Formula; Symmetry; Method; Result
MgAuZn; Cmcm; ML-r2SCAN+rVV10; modulus of elasticity 96 GPa
Mg8AlZnFe2; R3m, no. 160; ML-r2SCAN; elastic tensor component C44 27.7 GPa